Surrogate-model predictions (not first-principles results):

Calculations on intermetallic Ir₂Nb₃Au₄ [No. 14] with ML-r²SCAN yield a plasma frequency of 2.83 eV.
With ML-r2SCAN+rVV10, we obtain for glassy Te₀.₇₈Nb₀.₁₃Bi₀.₀₉O₂.₀₂ (remark: a learned potential made the glass) a formation energy of -1.38 eV/atom.
With ML-r²SCAN, we obtain for intermetallic TiTa₃Nb₂Ag [No. 115] a bulk modulus of 166 GPa.
With ML-r²SCAN, we obtain for Ni/Y site exchange in YNi₁₂B₆ (yttrium nickel boride) [No. 166] (charge: 0) an energy to exchange two nearby atoms of 4.15 eV.
With ML-r²SCAN, we obtain for the (001) surface of SrTa₆O₁₆ (strontium tantalum oxide) [No. 38] a surface energy of 1.16 J/m².
Calculations on Ru in dilute solid solution in β-wolfram with ML-r²SCAN yield a heat of solution from its element of 0.11 eV.
With ML-r2SCAN with HSE06 band edges, we obtain for Sn on the Ba site (Sn_Ba) in Ba₂BeSnSe₄ (barium beryllium tin selenide) [No. 121] (growth conditions most conducive to defect formation) (remark: further charges may be stable) a formation energy with Fermi level in mid gap of 0.28 eV.
Calculations on the intermetallic ZrAg₂Zn (111) surface [No. 216] with ML-r²SCAN yield a work function of 4.42 eV.
Calculations on melt-quenched amorphous Al₇Co₃₀Fe₅₃Hf₁₀ with ML-r²SCAN (remark: a learned potential made the glass) yield a density of 8.77 g/cm³.
Calculations on the HfSn/AlSb(001) contact with ML-r²SCAN yield an interface energy of 0.63 J/m².
With ML-r²SCAN, we obtain for the (501) surface of TiMo2C4 [Pnnm] a work function of 4.41 eV.
Calculations on LaIn₂PO₇ [No. 5] (T = 300 K) with ML-r²SCAN yield an isotopically pure lattice thermal conductivity of 2.81 W/(m K).